| Formula | Symmetry | Case | Theory | Remark | Result |
|---|---|---|---|---|---|
| interface of Hg0.125Zn0.875S0.1875Se0.8125 with In0.75Ga0.25As0.1875P0.8125 (substrate: InP(001)) | - | - | ML-HSE06+SOC | this method failed a lab check | VBO (Hg0.125Zn0.875S0.1875Se0.8125 − In0.75Ga0.25As0.1875P0.8125) -0.34 eV |
| Tc solute in Ag at 650 K | - | - | ML-r²SCAN | - | free energy of grain boundary segregation -0.03 eV |
| film of amorphous Ti0.7Ge0.3O1.22N0.52 on 4H-SiC | - | - | ML-r2SCAN with hybrid band edges | a learned potential made the glass; this method failed a lab check | CBO (Ti0.7Ge0.3O1.22N0.52 − 4H-SiC) -0.45 eV |
| TiAl/Si(110) interface | - | - | ML-r2SCAN with HSE06 band edges | this method failed a lab check | n-SBH 0.31 eV |
| BaHf(BO3)2 | #148 | (01-15)-oriented surface | ML-r2SCAN+rVV10 | - | γ_surf 0.96 J m⁻² |
| ScPd2Ga on AlGaN2(000-1) | - | - | ML-r2SCAN with HSE06 band edges | this method failed a lab check | n-SBH 1.60 eV |
| Te0.32Se0.27As0.22Y0.19 glass | - | - | ML-r²SCAN | a learned potential made the glass | zero-frequency dielectric constant 20.5 |
| interface of In0.125Al0.3125Ga0.5625N with InGaN (In content 18.75%) (substrate: Mg0.1875Zn0.8125O(0001)) | - | - | ML-HSE06+SOC | this method failed a lab check | VBO (In0.125Al0.3125Ga0.5625N − In0.1875Ga0.8125N) -0.27 eV |
| Gd2SiO4Te | #57 | - | ML-r²SCAN | - | electronic contribution to the dielectric constant 5.56 |
| LaGaSe2 | P21/m | - | ML-r²SCAN | - | bulk elastic modulus 60 GPa |
| Sr8Fe5Si13 | P4/mmm | (001) surface | ML-r²SCAN | - | electron work function 2.48 eV |
| Re | #194 | dilute-limit Al incorporation | ML-r²SCAN | - | E_sol relative to the pure solute element -0.18 eV |
| Y2SiO5(−111) with an Au(111) overlayer | - | - | ML-r2SCAN+rVV10 | this method failed a lab check | reversible work per unit area to separate the interface into two free surfaces 0.81 J m⁻² |
| Mg0.58Si0.19Sr0.13Al0.1O1.24 glass | - | - | an ML model of a learned potential | - | density (d) 3.14 g/cc |
| TlBiMg2O6 | #146 | - | ML-r²SCAN | - | m_e* 0.29 m₀ |
| Tl2CeAcSe4 | #4 | - | ML-r2SCAN+rVV10 | - | bulk elastic modulus 36.8 GPa |
| La3Ga2B2As3 | #139 | - | ML-r²SCAN | - | formation energy from the elements -0.96 eV per atom |
| ordered NaTaSi0.75Ge0.25O5 | #15 | - | ML-r2SCAN+rVV10 | - | effective hole mass 5.1 m₀ |
| Si0.4P0.32Ba0.28O1.88 glass | - | - | ML-r2SCAN+rVV10 | a learned potential made the glass | Young modulus 45.5 GPa |
| AgAuBi6 | #148 | (10-14)-oriented surface | ML-r²SCAN | - | electron work function 4.08 eV |
| CaTeO4 | #65 | 300 K | ML-r²SCAN | - | lattice thermal conductivity without isotope scattering 18.7 W/m-K |
| GaN(10−10) with a Pd(111) overlayer | - | - | ML-r2SCAN+rVV10 with HSE06 band edges | - | n-SBH 1.77 eV |
| Zn2SiO4-II | - | point defect W_O, growth conditions giving the lowest defect formation energy | ML-r2SCAN with HSE06 band edges | further charges may be stable | energy of defect formation with the Fermi level at the gap centre 4.33 eV |
| ordered In0.75Sc0.25N | #221 | - | ML-HSE06 | - | estimated VBM–CBM gap 1.44 eV |